Machine-learning estimates, not calculations

| compound | theory | remark | interfacial work of separation [J m⁻²] |
|---|---|---|---|
| GaAs(110) [F$\bar{4}$3m] deposited on CsPbF$_{3}$(110) [Pm$\bar{3}$m] | ML-predicted r²SCAN+rVV10 | - | 0.51 |
| ScPt$_{3}$(111) [Pm$\bar{3}$m] deposited on AgBr(100) [Fm$\bar{3}$m] | ML-predicted r²SCAN+rVV10 | this method failed a lab check: work of separation | 1.36 |